Estimates, from a fitted model

For each compound: ML-estimated θ_D [kelvins]; ML-estimated bulk modulus [GPa]; ML-estimated thermal conductivity [W/(m K)]; ML-estimated highest phonon frequency [cm⁻¹]; ML-estimated Youngs modulus [GPa]
LaPdAl3: 364 87 29.3 330 128
monoclinic Nd2Pt5 (#15): 241 155 17.2 200 158
cubic Hf4Zn2O (#227): 270 149 7.1 460 190
Nb2As0.37P0.63C: 550 224 29.0 620 343
FeAs2Pd2: 241 127 7.3 260 104
Ti0.55W0.45B2: 833 282 64 890 582
Ca2Sn3: 223 43.2 11.6 200 53
Fd-3m Zr0.4Ti0.6Zn2: 349 109 17.9 290 159
HfIr2: 290 272 11.6 230 333
K3Ba4AlZn2P6: 243 35.8 1.07 380 49.5
ErIr2Sn: 248 180 23.7 210 168
Fe2.56Ni0.44P: 404 166 6.2 430 193
SmGeAu: 261 96 2.13 190 114
NdFe6Ge6: 435 145 3.22 330 208
BaSc2NiO5: 442 139 3.18 780 191
Pnnm Tl2HgI3: 97.4 16.8 0.255 130 20.2
LiScCdN2: 510 126 6.3 570 203
Pr11Ni4Sb9: 236 68 3.12 180 89
Cu2.06Zn0.9996Fe0.0204Sn0.57Si0.41Se4: 252 65 2.14 380 68
tetragonal Ba2CuTe0.87W0.13O6 (#87): 354 108 2.21 750 130
CaPd4P12: 398 116 4.73 480 140
TaSe0.78S1.22: 215 49.5 10.5 380 74
BiAu3S3: 121 34.5 0.496 340 26.8
CeB2Br2.1O0.1: 225 34.6 2.48 1000 52
Fd-3m SrNi2: 252 85 19.9 230 84
Tl3CoF5: 173 35.5 0.92 400 35.7
NbCS: 376 69 22.0 850 129
VCuSi: 489 152 4.60 440 214
I41md LaPt0.92Si1.08: 247 132 5.7 350 102
In0.9Pb0.1: 109 40.1 31.7 110 18.9
V0.22Ta0.78: 253 184 27.5 240 168
CsRu2: 138 47.3 10.4 340 42.7